Estimated by a model fitted to DFT

When P-31m Ta2N(10-10) on P42/mnm SnO2(100) is calculated with surrogate r²SCAN+rVV10 (remark: this method failed a lab check: work of separation), the work of separation is 3.58 J/m^2.
When orthorhombic AlGaN2(100) [wurtzite (11-20)] on monoclinic ScTaO4(110) is calculated with surrogate r²SCAN+rVV10, the work of separation is 1.49 J/m^2.
We ran surrogate r²SCAN+rVV10 on La(111) on Ta2Si(112) (CuAl2 structure) (remark: this method has passed no lab check, and failed one on pairs that react) and found that its work of separation is 2.92 J/m^2.
We ran surrogate r²SCAN+rVV10 on the interface between Co(0001) and LaB6(111) (remark: this method has passed no lab check, and failed one on pairs that react) and found that its work of separation is 2.7 J/m^2.
We ran surrogate r²SCAN+rVV10 on tetragonal Pd4S(110) on MAX-phase V2GaC(0001) and found that its work of separation is 4.84 J/m^2.
When cubic ScB12(100) on cubic Laves phase ScNi2(100) is calculated with surrogate r²SCAN+rVV10, the work of separation is 4.23 J/m^2.
When cubic NiMnSb(110) on fcc Pt(110) is calculated with surrogate r²SCAN+rVV10, the work of separation is 3.86 J/m^2.
When Fd-3m LiGa(111) on Fm-3m TiN(100) is calculated with surrogate r²SCAN+rVV10, the work of separation is 1.17 J/m^2.